Estimated by a model fitted to DFT

hafnon, HfSiO4, Zr_Hf-Fe_i pair by ML-predicted HSE06 → energy lowering upon pairing, Zr_Hf(0) + Fe_i(+2) → Zr_Hf–Fe_i(+2) 0.12 eV
4H-SiC, Be_Si-Te_Si pair by surrogate HSE06 → charge-conserving binding energy for Be_Si(-2) + Te_Si(0) → Be_Si–Te_Si(-2) 0.57 eV
monoclinic HfO2, F atom at an interstitial site next to interstitial Na by estimated HSE06 → stabilization energy of the pair in F_i(0) + Na_i(+1) → F_i–Na_i(+1) 0.45 eV
diamond cubic Si (Fd-3m), nearest-neighbour configuration of the Ag-on-Si substitution and an extra C atom between lattice sites by ML-HSE06 → binding energy (positive if they attract) (Ag_Si(0) + C_i(+1) → Ag_Si–C_i(+1)) 1.38 eV
bulk 2H-MoS2, Li on the Mo sublattice and the Li_i defect on neighbouring sites by ML-estimated HSE06 → binding energy (positive if they attract) (Li_Mo(-3) + Li_i(+1) → Li_Mo–Li_i(-2)) 1.73 eV
alpha-Al2O3 (R-3c), Co interstitial as a nearest neighbour of H at an interstitial site by ML-estimated HSE06 → binding energy (positive if they attract) (Co_i(+1) + H_i(-1) → Co_i–H_i(0)) 1.32 eV
wurtzite GaN, C on N's site next to Y on Ga's site by ML-predicted HSE06 → binding energy for C_N(-1) + Y_Ga(0) → C_N–Y_Ga(-1) -0.43 eV
hexagonal La2O3, nearest-neighbor pair of an O_i interstitial and a P atom occupying an O site by ML-HSE06 → association energy for P_O(+3) + O_i(-2) → P_O–O_i(+1) 2.83 eV